Ba2MgBi2 (space group Cmc21), La on Ba's site, in the growth that favours it most by ML-r2SCAN+rVV10 with HSE06 band edges (remark: further charges may be stable) => defect formation energy at mid-gap 0.09 eV
amorphous GaGeSe (atomic ratio Ga:Ge:Se = 17:30:53) by ML-r2SCAN with HSE06's shift (remark: a learned potential made the glass; this method failed a lab check) => estimated Tauc band gap 1.08 eV